Surrogate-model predictions

NdZn(100) (Pm-3m) on top of MgCl2(0001) (P-3m1) was studied in ML-estimated r2SCAN+rVV10 (remark: this method failed a lab check: work of separation), where its work per unit area to separate the interface into two free surfaces equals 0.3 J/m².
W5Si3(101) with a W(110) overlayer was studied in ML-estimated r2SCAN+rVV10 (remark: this method has passed no lab check, and failed one on pairs that react), where its reversible work per unit area to separate the interface into two free surfaces equals 4.97 J/m².
Ca(111) (Fm-3m) on top of Mo2GaC(0001) (P6_3/mmc) was studied in ML-estimated r2SCAN+rVV10, where its work per unit area to separate the interface into two free surfaces equals 2.48 J/m².
YF3(101) (Pnma) on top of CsN3(100) (I4/mcm) was studied in ML-estimated r2SCAN+rVV10, where its work per unit area to separate the interface into two free surfaces equals 0.59 J/m².
Cmcm La3TaO7(001) on P213 RuSi(110) was studied in ML-estimated r2SCAN+rVV10, where its work per unit area to separate the interface into two free surfaces equals 1.57 J/m².
Within ML-estimated r2SCAN+rVV10, GaN(10−10) with a Rh(111) overlayer (remark: this method failed its lab check) is found to have a reversible work per unit area to separate the interface into two free surfaces of 2.52 J/m².
Hf(0001) on PdCoO2(01−12) (delafossite structure) was studied in ML-estimated r2SCAN+rVV10 (remark: this method has passed no lab check, and failed one on pairs that react), where its reversible work per unit area to separate the interface into two free surfaces equals 4.26 J/m².
Co2B(101) (I4/mcm) on top of Ti6Ge5(110) (Ibam) was studied in ML-estimated r2SCAN+rVV10, where its work per unit area to separate the interface into two free surfaces equals 3.86 J/m².
TiTc(100) (Pm-3m) on top of Ag3Sn(001) (Pmmn) was studied in ML-estimated r2SCAN+rVV10, where its work per unit area to separate the interface into two free surfaces equals 3.41 J/m².
TiAl-terminated Ti3AlC(111) with a Be(0001) overlayer was studied in ML-estimated r2SCAN+rVV10 (remark: this method has passed no lab check, and failed one on pairs that react), where its reversible work per unit area to separate the interface into two free surfaces equals 3.79 J/m².
SrPd2(100) (Fd-3m) on top of ScSb(100) (Fm-3m) was studied in ML-estimated r2SCAN+rVV10, where its work per unit area to separate the interface into two free surfaces equals 1.73 J/m².
YCo5(10-10) (P6/mmm) on top of PtS(112) (P4_2/mmc) was studied in ML-estimated r2SCAN+rVV10 (remark: this method failed a lab check: work of separation), where its work per unit area to separate the interface into two free surfaces equals 3.52 J/m².
Nb2Se3(10-1) (P2_1/m) on top of Sm2O2Te(103) (I4/mmm) was studied in ML-estimated r2SCAN+rVV10 (remark: this method failed a lab check: work of separation), where its work per unit area to separate the interface into two free surfaces equals 0.66 J/m².
SrTl(110) (Pm-3m) on top of Zr5Si3(10-10) (P6_3/mcm) was studied in ML-estimated r2SCAN+rVV10, where its work per unit area to separate the interface into two free surfaces equals 2.2 J/m².
Within ML-estimated r2SCAN+rVV10, V2C(110) (Pbcn) on top of Ca(111) (Fm-3m) is found to have a work per unit area to separate the interface into two free surfaces of 2.37 J/m².
Within ML-estimated r2SCAN+rVV10, Pd(111) (Fm-3m) on top of K2PdCl4(001) (P4/mmm) (remark: this method failed a lab check: work of separation) is found to have a work per unit area to separate the interface into two free surfaces of 0.45 J/m².
BaMoO3(111) (Pm-3m) on top of Al2O3(0001) (R-3c) was studied in ML-estimated r2SCAN+rVV10 (remark: this method failed a lab check: work of separation), where its work per unit area to separate the interface into two free surfaces equals 2.68 J/m².
Ibam SiSe2(100) on Pna21 CdP2(100) was studied in ML-estimated r2SCAN+rVV10, where its work per unit area to separate the interface into two free surfaces equals 0.21 J/m².
YCuS2(100) (Pnma) on top of C(111) (Fd-3m) was studied in ML-estimated r2SCAN+rVV10, where its work per unit area to separate the interface into two free surfaces equals 1.99 J/m².
Mg(0001) on K-ended KMgF3(001) (cubic perovskite structure) was studied in ML-estimated r2SCAN+rVV10 (remark: this method failed a lab check: a work of adhesion's change between two substrates), where its reversible work per unit area to separate the interface into two free surfaces equals 0.24 J/m².
CaMg2N2(10-11) (P-3m1) on top of HoN(100) (Fm-3m) was studied in ML-estimated r2SCAN+rVV10, where its work per unit area to separate the interface into two free surfaces equals 1.52 J/m².
Pm-3m Ti3AlC(111) on Pmmn TaNi3(100) was studied in ML-estimated r2SCAN+rVV10, where its work per unit area to separate the interface into two free surfaces equals 4.59 J/m².
Nb(111) (Im-3m) on top of HfC(100) (Fm-3m) was studied in ML-estimated r2SCAN+rVV10, where its work per unit area to separate the interface into two free surfaces equals 3.38 J/m².
Within ML-estimated r2SCAN+rVV10, MgAu(111) (Pm-3m) on top of CoPt(100) (P4/mmm) is found to have a work per unit area to separate the interface into two free surfaces of 3.01 J/m².